Estimated by a model fitted to DFT

A complex of lithium replacing an aluminum atom and a potassium atom at an interstitial site in θ-Al2O3 (C2/m) was studied in ML-HSE06 (remark: shallow levels aren't counted), where its ε(0/-1) − E_V equals 1.08 eV.
Within ML-HSE06, an interstitial Cu atom in the first coordination shell of H at an interstitial site in zinc-blende GaAs (remark: shallow levels aren't counted) is found to have a transition level above valence band (+2/0) of 0.37 eV.
Sb on C's site next to interstitial N in C (Fd-3m) was studied in estimated HSE06 (remark: shallow levels aren't counted), where its transition level above valence band (+2/+1) equals 0.68 eV.
Within ML-HSE06, the Ge vacancy next to a Cl atom at an interstitial site in quartz-type GeO2 (remark: shallow levels aren't counted) is found to have a transition level above valence band (-2/-3) of 4.43 eV.
A Mo vacancy next to a Co_i interstitial in molybdenite (MoS2) (P63/mmc) was studied in estimated HSE06 (remark: shallow levels aren't counted), where its transition level above valence band (-2/-3) equals 1.4 eV.
A Cu_i interstitial paired with interstitial fluorine in bulk hexagonal BN was studied in surrogate HSE06 (remark: shallow levels aren't counted), where its transition level for +1/0 relative to the VBM equals 1.69 eV.
Within ML-predicted HSE06, a complex of an I_O substitution and Sc in place of one Mg atom in rock-salt MgO (remark: shallow levels aren't counted) is found to have a E(+1/0) − E_VBM of 5.53 eV.
Within ML-predicted HSE06, the V_W-Cu_i complex in bulk 2H-WS2 (remark: shallow levels aren't counted) is found to have a transition level above valence band (-1/-2) of 0.92 eV.
The Re_Hf-Re_Zr pair in Hf0.5Zr0.5O2 in hafnia's polar orthorhombic form, with Hf and Zr in alternate (001) planes was studied in estimated HSE06 (remark: shallow levels aren't counted), where its ε(0/-1) − E_V equals 4.41 eV.
A nearest-neighbor pair of interstitial N and substitutional Lu on the Hf sublattice in monoclinic HfO2 was studied in ML-predicted HSE06 (remark: shallow levels aren't counted), where its 0/-1 level relative to the VBM equals 2.83 eV.
Within ML-HSE06, B on the C sublattice and an interstitial F atom side by side in 4H-SiC (remark: shallow levels aren't counted) is found to have a transition level above valence band (+2/+1) of 0.33 eV.
Mg on Sc's site next to Sn on Sc's site in cubic Sc2O3 (Ia-3) was studied in estimated HSE06 (remark: shallow levels aren't counted), where its ε(0/-2) above the valence band maximum equals 4.55 eV.